# A fitted model's guesses (not simulated directly)

We ran ML-r2SCAN on PtAu2Sn4 [C2/m] and found that its electronic DOS at the Fermi energy is 0.36 per eV per atom. When BaBrCl [P4/nmm] is calculated with ML-r2SCAN+rVV10, the vibrational Helmholtz energy A_vib at 600 K is -227 meV atom⁻¹.